Values estimated by a neural network (not first-principles results)

crystal; space group; functional; speed of sound (longitudinal) [km s⁻¹]
NaCuAgSbTe₂Se₂; P-6m2; ML-r²SCAN+rVV10; 3.1
Sc₃Ni; Pnma; ML-r²SCAN; 5.2
Sr₂HoNbO₆; P2₁/c; ML-r²SCAN; 6.4
Zr₂CuAg; P4mm; ML-r²SCAN; 4.8